ML estimates for materials that may not exist:

We ran ML-DFT (r2SCAN) on a dilute solid solution of hafnium in Sn (Fd3̄m) and found that its dissolution energy from the elemental solute is 2.01 eV.

When the As–Al antisite pair in GaAl₃As₄ (P3m1) (charge: 0) is calculated with ML-r2SCAN+rVV10, the formation energy of a pair of neighbouring anti-site defects is 2.85 eV.

We ran ML-r2SCAN+rVV10 with HSE06 band edges on single-layer zirconium diselenide contacted by zirconium ditelluride (remark: this method failed a lab check) and found that its barrier height Φ_Bn is 0.26 eV.

When W₅RhV₁₂(0 0 1) surface (Cmme) is calculated with ML-RPBE, the RPBE-calculated nitrogen adsorption energy ΔE_N* is -2.27 eV.

When non-crystalline SiBCaON (27.5 at.% Si, 7.3 at.% B, 5.7 at.% Ca, 35.8 at.% O and 23.8 at.% N) is calculated with ML-r2SCAN+rVV10 (remark: a learned potential made the glass), the density is 2.58 g/cm^3.

When bilayer AgH is calculated with ML-r2SCAN+rVV10 (remark: this method failed a lab check), the work of adhesion is 0.421 J/m².

When La₂Ca₃Sn₄ (P2₁/c) is calculated with ML-DFT (r2SCAN), the formation energy from the elements is -0.88 eV atom⁻¹.

We ran ML-r2SCAN+rVV10 on bilayer AgAlP₂Se₆ (remark: this method failed a lab check) and found that its work of adhesion is 0.257 J/m².

We ran ML-r2SCAN+rVV10 on non-crystalline indium zinc gallium tellurium oxide (In₀.₆₈Zn₀.₁₅Ga₀.₁₁Te₀.₀₆O₁.₄₅₅) (remark: a learned potential made the glass) and found that its energy of formation is -1.78 eV atom⁻¹.

When Zr3Nb6Te7 (P-31m) is calculated with ML-DFT (PBEsol), the K_0 is 76 GPa.

When P-6m2 InSe(0001) on P63/mmc InSe(0001) is calculated with ML-r2SCAN+rVV10 with HSE06 band edges, the VBO (film relative to the substrate) is 0.07 eV.

We ran ML-r2SCAN with HSE06 band edges on NbCrN on AlGaSb₂(001) (remark: this method failed a lab check) and found that its barrier height Φ_Bn is 0.48 eV.

We ran ML-DFT (r2SCAN) on the (01-12) surface of LiInO2 (R-3m) and found that its ionization potential is 5.95 eV.

When monolayer Sb2Te3 on Td-WTe2 is calculated with ML-r2SCAN+rVV10, the unrelaxed work of adhesion is 0.26 J/m².

When CsAgIrF₆ (P3̄1c) is calculated with ML-DFT (r2SCAN), the formation energy from the elements is -1.94 eV atom⁻¹.

We ran ML-r2SCAN+rVV10 with HSE06 band edges on Al₂SiO₅(001) with a vanadium(110) overlayer and found that its barrier height Φ_Bn is 2.91 eV.

When Co₄TeSe₃Cl₄ (I2₁2₁2₁) is calculated with ML-r2SCAN+rVV10, the rigidity modulus is 17.8 GPa.

We ran ML-r2SCAN with HSE06's shift on non-crystalline silicon tin tungsten barium oxide (Si₀.₅₈Sn₀.₁₈W₀.₁₇Ba₀.₀₇O₂.₁) (remark: a learned potential made the glass; this method failed a lab check) and found that its estimated E_g (Tauc) is 4.54 eV.

We ran ML-r2SCAN+rVV10 with HSE06 band edges on sodium chloride (110) with a palladium(001) overlayer and found that its barrier height Φ_Bn is 2.86 eV.

When the (001) surface of Si6RhZn5 (Immm) is calculated with ML-DFT (r2SCAN), the WF is 4.49 eV.

When TaTi8Al4Cu3B4 (Pmmm) is calculated with ML-DFT (r2SCAN), the rigidity modulus is 108 GPa.

When hexagonal lanthanum(0001) on a t-ZrO₂(101) substrate is calculated with ML-r2SCAN+rVV10 with HSE06 band edges (remark: this method failed a lab check), the barrier height Φ_Bn is 0.82 eV.

When bilayer Cu₃Se₂O₆Cl₂ is calculated with ML-r2SCAN+rVV10 (remark: this method failed a lab check), the work of adhesion is 0.270 J/m².

We ran ML-DFT (r2SCAN) on the crystalline Ta₃In/a-HfO₂ interface (remark: a learned potential made the glass) and found that its unrelaxed W_sep is 2.73 J/m².

We ran ML-r2SCAN+rVV10 on amorphous Sc39Co33Hf16Sr12 oxynitride with 53% N (remark: a learned potential made the glass) and found that its Young modulus is 119 GPa.

We ran ML-HSE06 with spin-orbit coupling on MgCd₂Sb₂ (I4₁/acd) and found that its estimated band-gap energy is 0.31 eV.

When the Y₃Ti/a-Al₂O₃ interface, interfacial oxygen 4.5 nm⁻² is calculated with ML-DFT (r2SCAN) (remark: a learned potential made the glass; this method failed a lab check), the effective work function (EWF) is 3.25 eV.

We ran ML-r2SCAN+rVV10 on CuCo₂AuO₄ (R3̄m) (remark: without LO-TO splitting) and found that its highest Γ-point phonon frequency is 716 1/cm.

When P-4m2 AlInP2(100) [zincblende (110)] on F-43m ZnS(110) is calculated with ML-r2SCAN+rVV10 (remark: this method failed a lab check), the interfacial work of separation is 1.61 J/m².

We ran ML-DFT (r2SCAN) on the TiTa/a-Al₂O₃ interface (remark: a learned potential made the glass) and found that its unrelaxed W_sep is 3.68 J/m².

When ScHfAl₂ (Amm2) is calculated with ML-DFT (r2SCAN), the K_0 is 98 GPa.

When Mg₆Zr₆Ag₆As (P4/mmm) is calculated with ML-DFT (r2SCAN), the K_0 is 83 GPa.